formula, symmetry, case, theory, remark, result
Al₅O₉Sc, "P3c1, no. 158", -, ML-r²SCAN, -, estimated band gap 5.41 eV
K₃O₈Ta₂Y, "P3̄m1, no. 164", -, ML-r²SCAN, without LO-TO splitting, top optical phonon 945 cm-1
CoPt₂Y₆, "P2₁/c, no. 14", -, ML-r²SCAN, -, estimated band gap 0.00 eV
EuGeNi, "P2₁/c, no. 14", (102̄) face, ML-r²SCAN, -, surface energy 1.00 J/m2
"ZrOs on top of Si(110), with segregated N", -, -, ML-r²SCAN, -, interface energy 0.21 J/m²
ordered GaPtTa₀.₅Nb₀.₅O₆, "Cmm2, no. 35", (010) face, ML-r2SCAN+rVV10, -, ionization energy 7.00 eV
As₁₂LaLi₂Sc₄Te₁₂, "P4̄2m, no. 111", -, ML-r²SCAN, -, bulk modulus 37.8 GPa
AuGa5Se8, C2, -, ML-r²SCAN, without LO-TO splitting, top optical phonon 270 cm-1